formula	symmetry	theory	remark	highest Γ-point phonon frequency [cm⁻¹]
Ca3Ge3Se4S2	C2/m	ML-r2SCAN+rVV10	without LO-TO splitting	290